Estimates, from a fitted model

At room temperature the ML-estimated melting point of Sr2BSNF8 is approximately 550 kelvin.

InCl5 features an ML-estimated melting point of 336 K.